Calculated results with some random noise added

1. monoclinic HfO2 [P21/c], Ti replacing a Hf atom paired with an O interstitial: approximate HSE06 0/-2 thermodynamic level (from VBM) 2.12 eV
2. Si-I, first-neighbour pair formed by Zn occupying one Si site and one B atom in place of a host Si atom: approximate HSE06 (remark: at or just beyond a band edge in HSE06) thermodynamic charge transition level (+1/0) from the valence band 0.33 eV
3. alpha-Al2O3, Ge on Al's site next to Ti on Al's site: approximate HSE06 (remark: some electrons of Ge_Al–Ti_Al(-3) may be the host's own) position of the -2/-3 level above the VBM 7.2 eV
4. 4H-SiC [P63mc], O_C substitution next to oxygen in place of one carbon atom: approximate HSE06 transition level above valence band (+2/0) 2.1 eV
5. monoclinic ZrO2 [P21/c], Ge on the Zr site next to a vacancy on the O site: approximate HSE06 0/-1 ionization level above the VBM 4.14 eV
6. hexagonal GaN, nearest-neighbour configuration of a single Ga vacancy and an extra F atom between lattice sites: approximate HSE06 (remark: v_Ga–F_i(0) can rearrange into a lower defect; v_Ga–F_i can rearrange into a lower defect) energy of the +1/0 transition above the valence band top 0.75 eV
7. beta-Ga2O3 [C2/m], complex of the N_O substitutional defect and the Mg_Ga substitutional defect at nearest-neighbour separation: approximate HSE06 position of the -1/-2 level above the VBM 2.53 eV
8. A-type La2O3, La vacancy: approximate HSE06 (remark: the host may rearrange around v_La(0); the host may rearrange around v_La(-1)) 0/-1 ionization level above the VBM 0.53 eV
9. zinc-blende InP [F-43m], complex of Se in place of one P atom and a missing P atom: approximate HSE06 (remark: at or just beyond a band edge in HSE06) ε(+4/+2) above the valence band maximum 0.58 eV
10. 2H-WSe2 [P63/mmc], complex of one P atom in place of a host Se atom and the V_W defect at nearest-neighbour separation: approximate HSE06 (remark: P_Se–v_W(0) can rearrange into a lower defect; P_Se–v_W can rearrange into a lower defect) (0/-1) level measured from the valence band maximum -0.15 eV
11. cubic Y2O3 [Ia-3], Ge on Y's site next to Ge on Y's site: approximate HSE06 transition level for +2/0 relative to the VBM 3.83 eV
12. HfZrO4 [Pc], 1NN complex of substitutional Ti on the Hf site with Ga on the Hf sublattice, an ordered alloy: approximate HSE06 (remark: the host may rearrange around Ga_Hf–Ti_Hf(+1); the host may rearrange around Ga_Hf–Ti_Hf(+2)) +2/+1 level, VBM-referenced 0.21 eV
13. rutile SnO2, Ta on the Sn sublattice and a vacancy left by a missing Sn atom on neighbouring sites: approximate HSE06 (remark: Ta_Sn–v_Sn(+1) can rearrange into a lower defect; the host may rearrange around Ta_Sn–v_Sn(+1); the host may rearrange around Ta_Sn–v_Sn(0); Ta_Sn–v_Sn can rearrange into a lower defect) transition level above valence band (+1/0) 1.48 eV
14. wurtzite AlN, vacancy on the Al site paired with a V_N vacancy: approximate HSE06 -1/-2 charge-state transition energy above the VBM 2.88 eV
15. zircon (ZrSiO4), N at an O site paired with a P_Si substitution: approximate HSE06 (remark: N_O–P_Si(+5) may not be converged; the host may rearrange around N_O–P_Si(+3); the host may rearrange around N_O–P_Si(+5)) +5/+3 thermodynamic level (from VBM) 0.26 eV
16. wurtzite BeO [P63mc], B_Be-B_Be pair: approximate HSE06 thermodynamic charge transition level (0/-1) from the valence band 7.62 eV